{"formula": "LiRaBS3", "sg": "P2_1/c", "xc": "ML-r2SCAN+rVV10", "remark": "without LO-TO splitting", "top zone-centre optical mode [cm-1]": 843}
{"formula": "Lu3Si5 on GaN(0001)", "xc": "ML-r²SCAN", "interfacial energy [J m⁻²]": -0.12}
{"formula": "BaMn4PdGeAs2", "sg": "P4/mmm", "xc": "ML-r²SCAN", "formation enthalpy [eV per atom]": -0.62}
{"formula": "Pt3Sn(111) on AlF3(10−10) (rhombohedral trifluoride structure)", "xc": "ML-r2SCAN+rVV10", "remark": "this method failed a lab check", "reversible work per unit area to separate the interface into two free surfaces [J m⁻²]": 0.23}
{"formula": "amorphous Fe78B14Co8", "xc": "ML-r²SCAN", "remark": "a learned potential made the glass", "formation energy per atom [eV per atom]": 0.06}
{"formula": "Sn", "sg": "Fd-3m", "case": "dilute Ge solute", "xc": "ML-r²SCAN", "E_sol relative to the pure solute element [eV]": 0.32}
{"formula": "ZnNiFeInO5", "sg": "P3m1", "xc": "ML-r2SCAN+U", "bulk modulus B0 [GPa]": 175}
{"formula": "trigonal SrZn2P2(0001) on bcc Cr(111)", "xc": "ML-r2SCAN+rVV10", "remark": "this method failed a lab check", "work per unit area to separate the interface into two free surfaces [J m⁻²]": 2.85}
{"formula": "Ti3Zn2Ga2", "sg": "P2_1", "xc": "ML-r²SCAN", "predicted band gap [eV]": 0.00}
{"formula": "amorphous P75Ti14B11", "xc": "ML-r²SCAN", "remark": "a learned potential made the glass", "formation energy per atom [eV per atom]": -0.28}
{"formula": "Na2NiS2", "sg": "Immm", "xc": "ML-HSE", "predicted band gap [eV]": 2.26}
{"formula": "SrCuPuS3", "sg": "Cmcm", "case": "S-on-Cu antisite", "xc": "ML-r2SCAN+rVV10 with HSE06 band edges", "remark": "further charges may be stable", "(0/+) donor level above the valence band [eV]": 0.53}
{"formula": "amorphous Si53Al26Ca21 oxynitride with 85% N", "xc": "ML-r2SCAN+rVV10", "remark": "a learned potential made the glass", "formation energy per atom [eV per atom]": -1.54}
{"formula": "Ba16FeSc7Mo8O48", "sg": "I4/mmm", "xc": "ML-r²SCAN", "shear modulus of elasticity [GPa]": 89}
{"formula": "Mg2Pd6Cu", "sg": "P42/mnm", "xc": "ML-r²SCAN", "Drude plasma frequency [eV]": 4.44}
{"formula": "KNi34Zn23GaGe5", "sg": "P-4m2", "case": "(112) facet", "xc": "ML-GGA-PBEsol", "surface energy [J m⁻²]": 1.48}
{"formula": "Cs3SbTe4", "sg": "I-43m", "case": "Sb vacancy defect, under the most favorable growth conditions for the defect", "xc": "ML-r2SCAN with HSE06 band edges", "remark": "further charges may be stable", "defect formation enthalpy with the Fermi energy at midgap [eV]": 1.37}
{"formula": "a-BSmO3/GaN", "xc": "ML-r2SCAN with hybrid band edges", "remark": "a learned potential made the glass; this method failed a lab check; 4f levels left out", "conduction band offset (CBO, BSmO3 minus GaN) [eV]": 2.59}
{"formula": "Ag2IrO3 in bilayer form", "xc": "ML-r2SCAN+rVV10", "remark": "this method failed a lab check", "energy per unit area required to separate the layers [J m⁻²]": 0.457}
{"formula": "tetragonal FePt(001)/tetragonal In2S3(001)", "xc": "ML-r2SCAN+rVV10 with HSE06 band edges", "remark": "this method failed a lab check", "n-type Schottky barrier [eV]": -0.02}
{"formula": "La15YCu16O48", "sg": "Cm", "case": "migration of the La vacancy, ion charge: 2, path: the easiest", "xc": "ML-r2SCAN+U on a learned potential's paths", "migration energy ΔEm [eV]": 2.97}
{"formula": "NaZnP", "sg": "P4/nmm", "case": "interstitial Mn, under the most favorable growth conditions for the defect", "xc": "ML-r2SCAN with HSE06 band edges", "remark": "further charges may be stable", "defect formation enthalpy with the Fermi energy at midgap [eV]": 2.28}
{"formula": "YMgSn", "sg": "P6_3/mmc", "case": "Sn and Mg on each other's sites, charge: 0", "xc": "ML-r²SCAN", "energy cost of swapping two nearby atoms [eV]": 1.62}
{"formula": "Rh4Al13", "sg": "C2/m", "case": "(001) facet", "xc": "ML-r²SCAN", "work function φ [eV]": 4.31}